Estimates only: a machine-learned model predicted what each named method would give, and no value below is a calculation or measurement. Some random noise has been added.

The short answer is that the ML-estimated r2SCAN interfacial work of separation (both surfaces relaxed, impurity retained by the one that binds it more strongly) for the Na(110)/TaB(111) (CrB structure) interface with 11.5 atoms of F per square nanometre (remark: not checked against measurements) is 0.83 J/m².
For the work of separation (relaxed separated slabs minus the joined interface, per unit area, with the impurity on its preferred side) of Au(111) in contact with O-ended PtCoO2(0001) (delafossite structure) across an interface containing an amount of B equivalent to 0.29 ML (remark: this method has passed no lab check, and failed one on pairs that react), ML-estimated r2SCAN+rVV10 yields 2.4 J/m2.
The ML-estimated r2SCAN+rVV10 prediction for the relaxed work of adhesion of an overlayer of Ti(0001) on BaO-ended BaZrO3(001) (cubic perovskite structure) with S at an areal density of 11.4 nm^-2 at the buried interface (remark: this method failed a lab check: a work of adhesion's change between two substrates) is 1.04 J/m².
The value we adopt for the ML-estimated r2SCAN+rVV10 work of separation (relaxed separated slabs minus the joined interface, per unit area, with the impurity on its preferred side) of a film of CuZn(110) on ζ-Fe2N-type Mo2C(111) with S at an areal density of 4.8 nm^-2 at the interface (remark: this method has passed no lab check, and failed one on pairs that react) is 1.7 J/m2.
If you need the relaxed work of adhesion for Sn(100)/Al-ended V2AlC(0001) (211 MAX structure) with 7.8 atoms/nm² of N between film and substrate (remark: this method has passed no lab check, and failed one on pairs that react), ML-estimated r2SCAN+rVV10 gives 0.67 J/m².
Turning to Rh(001) in contact with corundum-type Ga2O3(11-20) across an interface containing Cl impurities at 1.3e15 cm⁻² (remark: this method failed a lab check: a work of adhesion's change between two substrates), the ML-estimated r2SCAN+rVV10 relaxed separation work (lower of the values for leaving the impurity on the film or on the substrate) amounts to about 0.85 J/m2.
With exchange and correlation described by ML-estimated r2SCAN+rVV10, the relaxed separation work for Pd(001) on ZrO2(-111) (baddeleyite structure) with P at a coverage of 1/4 ML trapped beneath the film (remark: this method failed a lab check: a work of adhesion's change between two substrates) is 0.9 J/m².
Density functional theory with ML-estimated r2SCAN+rVV10 puts the separation energy per unit area (after relaxation, impurity kept on the side that minimizes the energy) for the Cr(110)/VSi-ended V3Si(001) (A15 structure) interface with P at a coverage of 2/3 ML (remark: this method has passed no lab check, and failed one on pairs that react) at 3.49 J/m².
The ML-estimated r2SCAN+rVV10 functional places the relaxed work of separation (impurity left on the energetically preferred surface) for Pd(111) on ZnO(10-10) (wurtzite structure) with N at 10.9 atoms per nm² trapped beneath the film (remark: this method failed a lab check: a work of adhesion's change between two substrates) at about 0.4 J/m².
The value we adopt for the ML-estimated r2SCAN+rVV10 relaxed adhesion energy (work per area to split the interface, minimized over which surface keeps the impurity) of Mo(110) in contact with quartz-type SiO2(0001) across an interface containing 7.3e14 atoms/cm² of S (remark: this method failed a lab check: a work of adhesion's change between two substrates) is 0.4 J/m².
The ML-estimated r2SCAN+rVV10 functional places the work of adhesion (energy per area to part the interface into relaxed surfaces, leaving the impurity where the energy is lower) for Ir(001) in contact with NaF(001) (rock salt structure) across an interface containing H at 2.1 atoms per nm² (remark: this method failed a lab check: a work of adhesion's change between two substrates) at 0.4 J/m2.
For Nb(110) deposited over a sheet density of 3.1e14 S atoms per cm² on Pb-ended PbTiO3(100) (tetragonal perovskite structure) (remark: this method failed a lab check: a work of adhesion's change between two substrates), we find the ML-estimated r2SCAN+rVV10 interfacial work of separation (both surfaces relaxed, impurity retained by the one that binds it more strongly) to be 0.6 J/m2.
For a system consisting of a layer of Ba(110) on a substrate of Zr-ended aluminium diboride-type ZrB2(0001) with 8.7e14 O atoms per square centimetre sandwiched between them (remark: not checked against measurements), the ML-estimated r2SCAN film-substrate work of separation (including relaxation, with the impurity remaining on the surface where it is more stable) is about 1.5 J/m².
Note on the Sn(100)/Ti-ended Ti5Si3(0001) (Mn5Si3 structure) interface after the addition of B at 1/4 monolayer coverage (remark: this method has passed no lab check, and failed one on pairs that react): work of separation with ML-estimated r2SCAN+rVV10 is 2.0 J/m².
